ML-r²SCAN on a learned potential's paths gives Ba diffusion via vacancies in BaCrO4 (P2_1/c, monoclinic) (ion charge: 2, path: the easiest) a diffusion barrier of 1.63 eV.
ML-HSE gives Ca vacancy in Ca2Hf7O16 (P-31m) (remark: further charges may be stable) a trap level Et − Ev (+/0) of 0.91 eV.
ML-r²SCAN+rVV10 with HSE06 band edges predicts that Br-site O in PtIrBr7 (Pnma, orthorhombic) (remark: further charges may be stable) has a trap level Et − Ev (0/−) of 1.39 eV.
ML-RPBE gives the (100) surface of Sc6Ga2N (Fm-3m) a DFT-RPBE adsorption energy E_ads of H of -0.96 eV.
ML-r²SCAN+rVV10 predicts that Ba3Zn7Sb3Ir4 (R-3m) has a predicted band gap of 0.00 eV.
ML-r²SCAN gives Ba10Ca3Ga2Ag10 (P4/mbm, tetragonal) a bulk modulus B0 of 24.8 GPa.
ML-r²SCAN predicts that a TaRh3/ZnSe(001) stack has an interfacial energy of 1.17 J/m².
ML-r²SCAN predicts that K2Rb3Al5Si5 (P3m1, trigonal) has a shear modulus μ of 21.3 GPa.
ML-r²SCAN+rVV10 predicts that amorphous Hf78Sc14Si8 oxide (remark: a learned potential made the glass) has a density ρ of 8.27 g cm⁻³.
ML-r²SCAN+rVV10 with HSE06 band edges gives R-3c AlF3(01-12) on P-3m1 SnSe2(0001) a valence band offset Ev(AlF3) − Ev(SnSe2) of -6.54 eV.
ML-r²SCAN predicts that Pd8Au3 (C2/m, monoclinic) has an ωp of 4.72 eV.
ML-HSE06 + spin-orbit coupling gives the Ge0.09375Si0.90625/Ge0.1875Si0.8125 interface on a (110) Si substrate (remark: this method failed a lab check) a valence band offset Ev(Si0.90625Ge0.09375) − Ev(Si0.8125Ge0.1875) of -0.10 eV.
ML-r²SCAN gives Ir5Ge3(0 2 1) surface (Pbam, orthorhombic) a surface energy γ of 1.62 J/m².
ML-r²SCAN gives a crystalline V gate on SiO2 (remark: a learned potential made the glass; this method failed a lab check) a Φm,eff of 3.90 eV.
ML-r²SCAN predicts that a TiSi2/AlP(110) stack has an interfacial energy of 1.35 J/m².
ML-r²SCAN and r²SCAN+rVV10 gives NH4Ga(CO3)(OH)2 (Pnma, orthorhombic) a low-frequency dielectric constant of 6.02.
ML-r²SCAN predicts that PrFeSi2 (Cmcm, orthorhombic) has an ωp of 2.15 eV.
ML-HSE06 + spin-orbit coupling predicts that the In0.75Al0.25As0.8125P0.1875/Cd0.375Hg0.625S interface on a (001) InAs substrate (remark: this method failed a lab check) has a valence band offset Ev(In0.75Al0.25As0.8125P0.1875) − Ev(Hg0.625Cd0.375S) of 0.50 eV.
ML-r²SCAN gives α-SrSi2 an E_form of -0.41 eV atom⁻¹.
ML-r²SCAN+U gives Ba2RhTaO6(1 1 1) surface (Fm-3m, cubic) (from the bulk band edges) an ionization energy of 3.95 eV.
ML-r²SCAN+rVV10 with HSE06 band edges predicts that the Pna2_1 MgGeN2(100)/I4/mmm Ba3In2O6(001) interface has a valence band offset Ev(MgGeN2) − Ev(Ba3In2O6) of 0.62 eV.
ML-r²SCAN+rVV10 predicts that a-C:H (42 at.% H, ρ = 1.373 g/cm³) (remark: a learned potential made the glass) has a Young's modulus of 45.6 GPa.
ML-r²SCAN gives TlCa2InSe4(0 2 1) surface (Cmmm, orthorhombic) an ionization energy of 4.86 eV.
ML-r²SCAN with HSE06 band edges predicts that a CuAl2/SiGe(001) stack (remark: this method failed a lab check) has an n-type Schottky barrier height of 0.71 eV.